Learned estimates of DFT results for real and hypothetical materials (not calculations)

Compound; Method; Remark; Electron injection barrier [eV]
Si(111) covered by ReB2, with segregated Te; ML-r2SCAN with HSE06 band edges; this method failed a lab check; 0.2